Machine-learned estimates follow: all values approximate what the named method would give, and none is a calculation or measurement. Some random noise has been added.

The ML-r2SCAN prediction for the interfacial dopant segregation energy of the H interstitial sitting between the Au3Zn film and the Si(111) surface (remark: an idealized interface) is about -0.8 eV.
The entry for interstitial Co sitting between the Sn (white tin) film and the Si(001) surface (remark: an idealized interface) records the ML-r2SCAN interface segregation energy as -1.35 eV.
The interface segregation energy (lowest-energy interface site minus semiconductor bulk site) that ML-r2SCAN assigns to an interface between ZrIr3 and Si(111) containing the Cr_i defect (remark: an idealized interface) is -1.74 eV.
Using ML-r2SCAN, we find that the segregation energy (minimum dopant energy over interface sites minus its energy within the semiconductor) for an extra O atom between lattice sites where Ti2Cu3 meets Si(001) (remark: an idealized interface) is about -0.8 eV.
For one Te atom in place of a host Si atom where ZrCr2 (relaxed from COD 1524738) meets Si(001) (remark: an idealized interface), the interface segregation energy (referenced to the dopant inside the semiconductor, negative if the best interface site attracts it) at the ML-r2SCAN level of theory is -1.8 eV.
Result for Sb at a site normally held by Si at an interface site in the V2B3/Si(001) stack (remark: an idealized interface), ML-r2SCAN level, interface segregation energy: -1.4 eV.
For substitutional Sn where Zr2Si (relaxed from COD 2310931) meets Ge(001) (remark: an idealized interface), the interfacial segregation energy at the ML-r2SCAN level of theory is -0.41 eV.
Note that the ML-r2SCAN minimum segregation energy (interface minus semiconductor interior, at the most favourable site) for the Ta2Co (relaxed from COD 1524529)/Si(001) interface with one Ta atom in an interstitial position (remark: an idealized interface) is about -2.2 eV.
